Estimated by a model fitted to DFT

Q: What does ML-predicted r2SCAN+rVV10 give for Ti5Se4(110) on AgInS2(110) (remark: this method failed a lab check: work of separation)?
A: The work of separation per unit area is 0.98 J/m^2.

Task: estimate the ML-predicted r2SCAN+rVV10 result for Hf(0001) bonded to C40-type VSi2(0001) (remark: this method has passed no lab check, and failed one on pairs that react).
Answer: interface separation energy 4.41 J/m^2

Q: What does ML-predicted r2SCAN+rVV10 give for NiS(11-20) on LiTl(110)?
A: The work of separation per unit area is 1.54 J/m^2.

Q: What does ML-predicted r2SCAN+rVV10 give for Fm-3m ThGe(100) on P63/mmc Ti(10-10)?
A: The work of separation per unit area is 2.86 J/m^2.

Q: What does ML-predicted r2SCAN+rVV10 give for BaSiN2(010) on SrCeN2(10-14)?
A: The work of separation per unit area is 0.65 J/m^2.

Q: What does ML-predicted r2SCAN+rVV10 give for P63/mmc Zr(10-11) on Fm-3m TaN(100)?
A: The work of separation per unit area is 3.77 J/m^2.

Q: What does ML-predicted r2SCAN+rVV10 give for P63/mmc Ru(10-11) on I4/mcm Pt3Ge(101)?
A: The work of separation per unit area is 4.54 J/m^2.

Q: What does ML-predicted r2SCAN+rVV10 give for AgMg(110) bonded to Co2Si-type Ni2Si(210) (remark: this method has passed no lab check, and failed one on pairs that react)?
A: The interface separation energy is 2.61 J/m^2.

Task: estimate the ML-predicted r2SCAN+rVV10 result for Au(001) bonded to tugarinovite-type MoO2(−101) (remark: this method has passed no lab check, and failed one on pairs that react).
Answer: interface separation energy 0.63 J/m^2

Q: What does ML-predicted r2SCAN+rVV10 give for Ta2C(0001) on Ti3SiC2(0001)?
A: The work of separation per unit area is 6.09 J/m^2.

Task: estimate the ML-predicted r2SCAN+rVV10 result for MoSi2(001) on CuAu(001).
Answer: work of separation per unit area 3.68 J/m^2

Q: What does ML-predicted r2SCAN+rVV10 give for LiCoO2(10-14) on LaInO3(100)?
A: The work of separation per unit area is 1.28 J/m^2.